Formula  Space group  System  Method  Remark  Result
Fe<sub>2</sub>MoO<sub>5</sub>  Pnma, #62  -  an ML model of a calculation of effective masses (r2SCAN on HSE06's structure, without spin-orbit coupling)  -  average hole effective mass 16 m_e
Bi2S2(C4S4)  C2/m  neutral S vacancy, S-rich  ML-r2SCAN+rVV10  -  E<sub>f</sub> 1.1 eV
Y2MgCu2  P63/m  -  ML-r²SCAN  -  predicted VBM–CBM gap 0.0 eV
K<sub>3</sub>Sb<sub>3</sub>Sn  Cm, #8  -  ML-r²SCAN  -  intrinsic resistivity at 300 K 108 micro-ohm cm
CaSn<sub>0.5</sub>Ti<sub>0.5</sub>O<sub>3</sub>/NaSbO<sub>3</sub> heterostructure on a (001) K<sub>0.5</sub>Ag<sub>0.5</sub>TaO<sub>3</sub> substrate  -  -  an ML model of a dielectric-dependent hybrid+SOC  this method failed a lab check  electron barrier from CaSn<sub>0.5</sub>Ti<sub>0.5</sub>O<sub>3</sub> into NaSbO<sub>3</sub> -2.5 eV
Cs3Sb  Fm-3m  Sb vacancy, in the growth that favours it most  ML-r2SCAN+rVV10 with HSE06 band edges  further charges may be stable  defect formation enthalpy with the Fermi energy at midgap 0.4 eV
TiSi<sub>2</sub> (111) [Fddd]/NaF (100) interface  -  -  ML-r2SCAN+rVV10  this method failed a lab check  work of separation per unit area 0.3 J/m^2
Gd2GeSO6  P-1  -  ML-r²SCAN  -  total (electronic + ionic) dielectric constant 14
C<sub>4</sub>H<sub>17</sub>N<sub>2</sub>O<sub>12</sub>P<sub>3</sub>Zn<sub>2</sub>  Pc, #7  -  ML-r2SCAN+rVV10  -  predicted VBM–CBM gap 5.4 eV
CaCrF4  I4/mcm  at 300 K  ML-r²SCAN  -  isotopically pure lattice thermal conductivity 5 W/(m K)
amorphous La<sub>23</sub>Nb<sub>21</sub>Se<sub>56</sub>  -  -  ML-r²SCAN  a learned potential made the glass  static k value 22
amorphous YPrO3 on 4H-SiC  -  -  ML-r2SCAN with hybrid band edges  a learned potential made the glass; this method failed a lab check; 4f levels left out  electron tunneling barrier -0.1 eV
BaCa(CO3)2  P21/m  Cs on Ba's site, in the growth that favours it most  ML-r2SCAN with HSE06 band edges  further charges may be stable  defect formation enthalpy with the Fermi energy at midgap -0.7 eV
AgGaSe<sub>8</sub>Tl<sub>4</sub>  Pna2<sub>1</sub>, #33  -  ML-r2SCAN+rVV10  -  predicted VBM–CBM gap 0.3 eV
Cd<sub>2</sub>LuO<sub>11</sub>Ta<sub>3</sub>  P-1, #2  -  ML-HSE  -  high-frequency dielectric constant ε<sub>∞</sub> 4.3
ZrO2  Pbca  Al on Zr's site  ML-r2SCAN with HSE06 band edges  further charges may be stable  (0/−) acceptor level above the valence band 1.1 eV
TiN (100) contact to 1L-GaTe  -  -  ML-r2SCAN+rVV10 with HSE06 band edges  this method failed a lab check  n-SBH 0.2 eV
F<sub>12</sub>N<sub>2</sub>Ni  P-4m2, #115  -  ML-HSE  -  predicted VBM–CBM gap 4.6 eV
crystalline PtZrN2 on amorphous Al2O3  -  -  ML-r²SCAN  a learned potential made the glass; this method failed a lab check  WF_eff 4.5 eV
amorphous Al58La27Ta15 oxide  -  -  ML-r2SCAN+rVV10  a learned potential made the glass  Young's modulus E 108 GPa
amorphous S59Zn41 oxide  -  -  ML-r²SCAN  a learned potential made the glass  static k value 7.0
As<sub>2</sub>BiCr<sub>8</sub>  C2/m, #12  -  ML-r²SCAN  -  Drude plasma energy ħΩ_p 1.7 eV
B  R-3m  Mg on B's site, in the growth that favours it most  ML-r2SCAN with HSE06 band edges  further charges may be stable  defect formation enthalpy with the Fermi energy at midgap 3.2 eV
AgOs<sub>2</sub>Zn<sub>2</sub>  Pmma, #51  -  ML-r²SCAN  -  shear modulus 72 GPa